Values estimated by a neural network for known or invented materials (not first-principles results).

When TlK2AuO2 (Pnma) is calculated with ML-r²SCAN (remark: without LO-TO splitting), the highest zone-center phonon frequency is 578 cm-1.
When amorphous Ge29In26Sb14Te31 is calculated with ML-r²SCAN+rVV10 (remark: a learned potential made the glass), the formation energy is -0.04 eV/atom.